{"compound": "FePt(100) (P4/mmm) on a Ca4P2O(001) (I4/mmm) substrate", "method": "ML-r2SCAN+rVV10", "remark": "this method failed a lab check", "separation work [J m⁻²]": 2.06}